Rough figures, taken from calculations and perturbed at random.

Going by approximate HSE06, the binding energy for neutral pair from neutral constituents (positive = bound) for N_O–Hf_In in cubic In2O3 should be about 0.79 eV.
Approximate r2SCAN+rVV10 with HSE06 band edges | the rhombohedral Ni3Se2(10-11)/cubic GeTe(100) contact (remark: this method failed a lab check: a barrier's change between two metals on one substrate) | p-type Schottky barrier height | about 0.56 eV
For a system consisting of the Ge/Si(110) heterostructure with an interfacial Ge or Si atom replaced by C (0.8×10¹⁴ per cm²), the approximate r2SCAN change in the band-edge discontinuities (Ge side minus Si side) is 0.01 eV.
For Y-doped Al at 600 K, the approximate r2SCAN grain-boundary segregation free energy ΔG_seg is -0.96 eV.
The approximate r2SCAN result for the upper limit of the migration energy for three-dimensional diffusion of palladium interstitial migration in wurtzite GaN (q=0) is 1.62 eV.
